{"formula": "Cs5Rb3Na6AgAs5", "sg": "P-4", "xc": "ML-r2SCAN+rVV10", "shear modulus [GPa]": 8.8}
{"formula": "K2Cu5(OH)4Cl8·2H2O", "sg": "Pc", "xc": "ML-r²SCAN", "CBM effective mass [m₀]": 14.1}
{"formula": "PbTiO3/Y0.5Bi0.5Al0.25Sc0.75O3 on AgNbO3(001)", "xc": "an ML model of a dielectric-dependent hybrid + spin-orbit coupling", "remark": "this method failed a lab check", "conduction-band offset (Y0.5Bi0.5Al0.25Sc0.75O3 minus PbTiO3) [eV]": 1.62}
{"formula": "V-terminated A15-type V3Si (001) with an Ag (001) overlayer", "xc": "ML-r2SCAN+rVV10", "remark": "this method failed a lab check", "ideal work of separation (W_sep) [J m⁻²]": 2.60}